Pd₃Ag₂B (Immm) was studied in ML-r²SCAN, where its Young's modulus equals 106 GPa.
Ba(NH₂)F (Pmm2) was studied in ML-r²SCAN, where its Young's modulus equals 35.3 GPa.
Zr₂W₄Al₃C₃ (C2/c) was studied in ML-r²SCAN, where its Young's modulus equals 313 GPa.
Zn₄Ge₃Rh₅W₇ (P1̄) was studied in ML-r²SCAN, where its Young's modulus equals 248 GPa.
MgSc₅V₉Ni₃Au₆ (P6₃/mmc) was studied in ML-r2SCAN+rVV10, where its Young's modulus equals 153 GPa.
Within ML-r²SCAN, RbTh5Te8 (C2/m) is found to have a Young's modulus of 45.2 GPa.
Within ML-r²SCAN, Mn₁₄AsPN₄ (P4/mmm) is found to have a Young's modulus of 174 GPa.
Within ML-r²SCAN, Mn₅Rh₆Sn (Immm) is found to have a Young's modulus of 240 GPa.
Within ML-r2SCAN+rVV10, Tl₅Te₂I (I4/mcm) is found to have a Young's modulus of 32.3 GPa.
Within ML-r²SCAN, Sc₄AlSi₃ (Pmm2) is found to have a Young's modulus of 168 GPa.
Within ML-r²SCAN, ZnTb₅Sn₃ (P3̄m1) is found to have a Young's modulus of 90 GPa.
Within ML-r²SCAN, Sc₂Rh₃In₂ (R3̄m) is found to have a Young's modulus of 120 GPa.
Within ML-r²SCAN, CaNi₂SbN (P1) is found to have a Young's modulus of 94 GPa.
Cu₃InTe₄ (I4̄2m) was studied in ML-r2SCAN+rVV10, where its Young's modulus equals 37.1 GPa.
La4As2Se (R-3m) was studied in ML-r2SCAN+rVV10, where its Young's modulus equals 75 GPa.
Within ML-r2SCAN+rVV10, O4H10I3NV (P-1) is found to have a Young's modulus of 21.5 GPa.
Al₂AsTe (R3̄m) was studied in ML-r2SCAN+rVV10, where its Young's modulus equals 58 GPa.
Within ML-r2SCAN+rVV10, HfTeS3 (C2/m) is found to have a Young's modulus of 40.8 GPa.
K₄Co₁₅O₂₄ (P6̄2m) was studied in ML-r²SCAN, where its Young's modulus equals 139 GPa.
Within ML-r²SCAN, Mg₃CuZn₂Sn₃ (P3m1) is found to have a Young's modulus of 74 GPa.
La₃Au₄Zn₇ (C2/m) was studied in ML-r²SCAN, where its Young's modulus equals 66 GPa.
Within ML-r²SCAN, Ga₂SnMo (C222) is found to have a Young's modulus of 185 GPa.
La₄GdO₇ (Cm) was studied in ML-r²SCAN, where its Young's modulus equals 128 GPa.
TaRh₄In₃ (Pmmn) was studied in ML-r²SCAN, where its Young's modulus equals 167 GPa.
Ra₂Ti₃Nb₄O₁₈ (P2₁/c) was studied in ML-r²SCAN, where its Young's modulus equals 145 GPa.
Within ML-r2SCAN+rVV10, BaSeO₂ (P4̄2₁m) is found to have a Young's modulus of 71 GPa.
Ti₂CrSi₆Hg₂Sb₈S₃ (R3̄) was studied in ML-r²SCAN, where its Young's modulus equals 78 GPa.
Within ML-r²SCAN, Mn₄FePt (R3̄m) is found to have a Young's modulus of 157 GPa.
In₂Co₃Ir (R3̄m) was studied in ML-r²SCAN, where its Young's modulus equals 144 GPa.
MgPt₃O₆ (Cmmm) was studied in ML-r2SCAN+U, where its Young's modulus equals 204 GPa.
Ca₅La₃Se₈ (R3̄m) was studied in ML-r²SCAN, where its Young's modulus equals 91 GPa.
Within ML-r²SCAN, YPtZn₂Ga (Imm2) is found to have a Young's modulus of 71 GPa.